Sn_i in ZnGa2SnN4 (Pc) was studied in ML-HSE06 (remark: further charges may be stable), where its transition level ε(+1/0) measured from the VBM equals 2.04 eV.